Estimated by a model fitted to DFT

With surrogate r2SCAN+rVV10, we obtain for Fm-3m Ir(100) on Pm-3m Ni3Si(110) a work of interfacial separation of 4.99 J/m^2.